{"formula": "Sn", "sg": "R-3m", "case": "isolated V solute atom", "xc": "ML-r2SCAN+rVV10", "enthalpy of solution from the pure element [eV]": 1.39}
{"formula": "Bi2MnS4", "sg": "Fd-3m", "xc": "ML-r2SCAN", "ε_elec from r2SCAN": 8.8}